# Predictions of a model fitted to DFT for real and hypothetical materials (not simulated directly)

Calculations on the (10-12) surface of B2SeS (space group P-3m1) (from the bulk band edges) with ML-HSE06 yield an IP of 5.81 eV.